# Surrogate-model predictions

ML-r2SCAN+rVV10 with HSE06 band edges gives TiSi2-type RuAl₂(111) grown on hexagonal CaAgP(10-10) a valence offset (film less substrate) of 0.27 eV.

ML-r²SCAN predicts that Zn₄B₆O₁₂Se (I-43m, no. 217) has a mean linear thermal expansion at 300 K of 3.6 ppm/K.

ML-GGA-PBEsol gives Bi₂Ag₄NiScMg₂ (Cm, no. 8) a bulk modulus of 79 GPa.

ML-r²SCAN gives a (001) slab of Ni₂CaO₂ (I4₁/amd, no. 141) a work function of 3.39 eV.

ML-r²SCAN gives Sc₈Y₂As₅N₅ (P3, no. 143) an energy of formation of -1.76 eV/atom.

ML-r²SCAN gives La₃Si₂O₈Cl (C2/c, no. 15) a hole mass of 4.3 m_e.

ML-r²SCAN predicts that Au₃Ir₂RhZr₃ (P-62m, no. 189) has a shear modulus of 67 GPa.

ML-r2SCAN+rVV10 gives Cd₂Cs₂Po₂S (C2/m, no. 12) a mean lattice thermal conductivity with one isotope of each element at 300 K by the Boltzmann equation in r2SCAN of 0.64 W/(m K).